Predictions of a model fitted to DFT (not simulated directly).

With ML-r²SCAN+rVV10, we obtain for the Fe$_2$Bi$_5$ (100) surface (C2/c, monoclinic) a work function Φ of 4.10 eV.
With ML-DFT (r2SCAN), we obtain for the Ru$_4$Mo$_3$Co (0001) surface (R$\bar{3}$m, rhombohedral) a work function Φ of 4.57 eV.
With ML-DFT (r2SCAN), we obtain for the Co$_5$Pt (001) surface (Cm, monoclinic) a work function Φ of 4.76 eV.
Calculations on the LiRuZnSb (110) surface (F$\bar{4}$3m, cubic) with ML-r²SCAN+rVV10 yield a work function Φ of 4.01 eV.